{"compound": "P21/m HfSe3(10-1) on F-43m ZnSe(110)", "method": "ML-r2SCAN+rVV10 with HSE06 band edges", "VBO (HfSe3 − ZnSe) [eV]": 0.85}
{"compound": "Ama2 Sr2GeSe4(010) on P42/mnm MgF2(100), fit 2", "method": "ML-r2SCAN+rVV10 with HSE06 band edges", "VBO (Sr2GeSe4 − MgF2) [eV]": 5.92}
{"compound": "RuIn3(100) (P42/mnm)/Pb2ZrTiO6(110) (I4mm) [perovskite (100)] interface", "method": "ML-r2SCAN+rVV10 with HSE06 band edges", "VBO (RuIn3 − Pb2ZrTiO6) [eV]": 2.39}
{"compound": "Fm-3m NaCl(100) on Pnma PbCl2(001)", "method": "ML-r2SCAN+rVV10 with HSE06 band edges", "VBO (NaCl − PbCl2) [eV]": -0.44}
{"compound": "PbS(100) (Fm-3m)/SrY2O4(001) (Pnma) interface", "method": "ML-r2SCAN+rVV10 with HSE06 band edges", "VBO (PbS − SrY2O4) [eV]": 2.38}
{"compound": "Xe(100) (Fm-3m)/ScN(100) (Fm-3m) interface", "method": "ML-r2SCAN+rVV10 with HSE06 band edges", "VBO (Xe − ScN) [eV]": -4.23}
{"compound": "KPrS2(0001) (R-3m)/AlAs(110) (F-43m) interface", "method": "ML-r2SCAN+rVV10 with HSE06 band edges", "remark": "4f levels left out", "VBO (KPrS2 − AlAs) [eV]": 1.34}
{"compound": "DyCl3(001) (Cmcm)/Bi2GeO5(100) (Cmc21) interface", "method": "ML-r2SCAN+rVV10 with HSE06 band edges", "remark": "4f levels left out", "VBO (DyCl3 − Bi2GeO5) [eV]": 0.42}